ML estimates for known or invented materials.

- triclinic La4Zr3O12 [P-1]: ML-r2SCAN (remark: without LO-TO splitting) top optical phonon 676 cm⁻¹
- triclinic Sb3P2NO3F18 [P-1]: ML-r2SCAN (remark: without LO-TO splitting) top optical phonon 1572 cm⁻¹
- rhombohedral CrCl3 [R-3c]: ML-r2SCAN+U (remark: without LO-TO splitting) top optical phonon 367 cm⁻¹
- BaYAgTe2Se [Cmcm]: ML-r2SCAN+rVV10 (remark: without LO-TO splitting) top optical phonon 175 cm⁻¹